Approximate values from a learned model for possibly hypothetical materials

Calculations on Ca2NiCoO6 (P312) with ML-r²SCAN+U and HSE06 yield a clamped-ion dielectric permittivity ε(∞) of 6.1.
With ML-HSE06, we obtain for Ca3Cu2O5 (Immm) a clamped-ion dielectric permittivity ε(∞) of 4.5.
Calculations on Ca3CoON2 (P4/mmm) with ML-HSE06 yield a clamped-ion dielectric permittivity ε(∞) of 5.0.
With ML-r2SCAN, we obtain for NaTlBaO3 (C2/c) a clamped-ion dielectric permittivity ε(∞) of 4.4.
Calculations on AgC2Sb2H4O (P-1) with ML-r²SCAN and r²SCAN+rVV10 yield a clamped-ion dielectric permittivity ε(∞) of 6.1.
With ML-r2SCAN, we obtain for Zn2SnGeSb4 (I-4) an optical dielectric constant calculated with r2SCAN of 18.
With ML-r2SCAN, we obtain for Li2AcAlTe2S2 (P-1) an optical dielectric constant calculated with r2SCAN of 5.4.
With ML-r2SCAN, we obtain for β-strontium aluminate (P6_3) a clamped-ion dielectric permittivity ε(∞) of 2.8.
Calculations on Hg5B4Se7S4 (P-1) with ML-r2SCAN yield a clamped-ion dielectric permittivity ε(∞) of 7.2.
With ML-r2SCAN, we obtain for MnGaSiTe4 (I-4) an optical dielectric constant calculated with r2SCAN of 9.
Calculations on LaY2AlO6 (Cmc2_1) with ML-HSE06 yield a clamped-ion dielectric permittivity ε(∞) of 3.6.
Calculations on CoV2O6 (cobalt metavanadate) (R-3m) with ML-r²SCANh yield a clamped-ion dielectric permittivity ε(∞) of 4.9.
Calculations on La6Ge5P4Se24 (Fd-3m) with ML-HSE06 yield a clamped-ion dielectric permittivity ε(∞) of 7.9.
Calculations on Cu2MgTiO4 (C2/m) with ML-r²SCAN+U and HSE06 yield a clamped-ion dielectric permittivity ε(∞) of 5.2.
Calculations on ordered Zr0.5Hf0.5O2 (C2/c) with ML-r2SCAN yield a clamped-ion dielectric permittivity ε(∞) of 4.8.
Calculations on Bi3Ge2AsTe8 (C2/m) with ML-r2SCAN yield a clamped-ion dielectric permittivity ε(∞) of 26.
With ML-r²SCANh, we obtain for Al2SnTe (I-42d) a clamped-ion dielectric permittivity ε(∞) of 11.
Calculations on Bi12GeO20 (I23) with ML-HSE06 yield a clamped-ion dielectric permittivity ε(∞) of 5.3.
Calculations on YBS3O12 (C2/c) with ML-r2SCAN yield a clamped-ion dielectric permittivity ε(∞) of 2.5.
Calculations on BaFe2PdO6 (R3) with ML-r²SCAN+U and HSE06 yield a clamped-ion dielectric permittivity ε(∞) of 6.7.
Calculations on La2MgWO6 (P-1) with ML-r²SCAN+U and HSE06 yield a clamped-ion dielectric permittivity ε(∞) of 4.6.
Calculations on TaSi4Mo4O20 (Cc) with ML-HSE06 yield a clamped-ion dielectric permittivity ε(∞) of 4.2.
With ML-HSE06, we obtain for Ag2AlBSe4 (I-4) a clamped-ion dielectric permittivity ε(∞) of 6.6.
With ML-r²SCAN+U and HSE06, we obtain for Sr4Mg2V3CrMo2O18 (P-1) a clamped-ion dielectric permittivity ε(∞) of 5.7.